Estimated by a model fitted to DFT

{"compound": "orthorhombic CoB(210) with a monoclinic Pd7Se2(001) overlayer", "method": "surrogate r2SCAN+rVV10", "separation work [J m⁻²]": 2.9}
{"compound": "Cmcm TiSi2(001) on Fm-3m Rh(100)", "method": "surrogate r2SCAN+rVV10", "separation work [J m⁻²]": 5.1}
{"compound": "P63/mmc Ti3AlC2(0001) on Fm-3m LaMg3(100)", "method": "surrogate r2SCAN+rVV10", "separation work [J m⁻²]": 2.3}
{"compound": "P21/c XeF3(10-1) on Fm-3m PbS(111)", "method": "surrogate r2SCAN+rVV10", "separation work [J m⁻²]": 1.2}
{"compound": "rhombohedral SbI3(10-11) with a cubic Nb3Ge(100) overlayer", "method": "surrogate r2SCAN+rVV10", "remark": "this method failed a lab check: work of separation", "separation work [J m⁻²]": 2.3}
{"compound": "orthorhombic Mg2SiO4(101) with a TiO2(100) [P42/mnm] overlayer", "method": "surrogate r2SCAN+rVV10", "separation work [J m⁻²]": 1.3}
{"compound": "Fd-3m Gd2Sn2O7(110) on P-3m1 La2O2S(0001)", "method": "surrogate r2SCAN+rVV10", "separation work [J m⁻²]": 0.9}
{"compound": "cubic NiMnSb(111) with a cubic HoTl(110) overlayer", "method": "surrogate r2SCAN+rVV10", "separation work [J m⁻²]": 2.4}
{"compound": "cubic ZnS(110) with a trigonal BeF2(10-11) overlayer", "method": "surrogate r2SCAN+rVV10", "separation work [J m⁻²]": 0.4}
{"compound": "trigonal Pd3P2S8(0001) with a cubic Cs2TeBr6(111) overlayer", "method": "surrogate r2SCAN+rVV10", "separation work [J m⁻²]": 0.1}
{"compound": "orthorhombic BaZnOS(110) with a cubic LaH2(111) overlayer", "method": "surrogate r2SCAN+rVV10", "remark": "this method failed a lab check: work of separation", "separation work [J m⁻²]": 1.6}
{"compound": "orthorhombic BaPdS2(010) with a hexagonal La(0001) overlayer", "method": "surrogate r2SCAN+rVV10", "remark": "this method failed a lab check: work of separation", "separation work [J m⁻²]": 2}
{"compound": "zircon-type HfSiO4(100) with a cubic KCl(110) overlayer", "method": "surrogate r2SCAN+rVV10", "separation work [J m⁻²]": 0.8}
{"compound": "cubic Mg3NF3(100) with a cubic YPd3(111) overlayer", "method": "surrogate r2SCAN+rVV10", "remark": "this method failed a lab check: work of separation", "separation work [J m⁻²]": 1.2}
{"compound": "I41/amd WB(001) on P4/mmm CuAu(101)", "method": "surrogate r2SCAN+rVV10", "separation work [J m⁻²]": 3.2}
{"compound": "Cu(111) on RuB2(110) (ruthenium diboride structure)", "method": "surrogate r2SCAN+rVV10", "remark": "this method has passed no lab check, and failed one on pairs that react", "ideal work of separation (W_sep) [J m⁻²]": 3.4}
{"compound": "orthorhombic BaH2(001) with a tetragonal Nb21S8(100) overlayer", "method": "surrogate r2SCAN+rVV10", "remark": "this method failed a lab check: work of separation", "separation work [J m⁻²]": 1.4}
{"compound": "fcc Pd(110) with an orthorhombic TiSi(001) overlayer", "method": "surrogate r2SCAN+rVV10", "separation work [J m⁻²]": 4.2}
{"compound": "Im-3m Li(110) on Fm-3m SrF2(110)", "method": "surrogate r2SCAN+rVV10", "remark": "this method failed a lab check: work of separation", "separation work [J m⁻²]": 0.6}
{"compound": "tetragonal HgCdTe2(100) [zincblende (110)] with a cubic RhSi(110) overlayer", "method": "surrogate r2SCAN+rVV10", "remark": "this method failed a lab check: work of separation", "separation work [J m⁻²]": 1.1}
{"compound": "monoclinic TaAs2(20-1) with a body-centered tetragonal In(101) overlayer", "method": "surrogate r2SCAN+rVV10", "separation work [J m⁻²]": 1.4}
{"compound": "tetragonal HfO2(100) with a cubic Ge(111) overlayer", "method": "surrogate r2SCAN+rVV10", "separation work [J m⁻²]": 1}
{"compound": "cubic TbHg(100) with a cubic HoTl(111) overlayer", "method": "surrogate r2SCAN+rVV10", "separation work [J m⁻²]": 2.6}
{"compound": "tetragonal ZrO2(001) with a tetragonal Ba3SiO5(001) overlayer", "method": "surrogate r2SCAN+rVV10", "separation work [J m⁻²]": 1.3}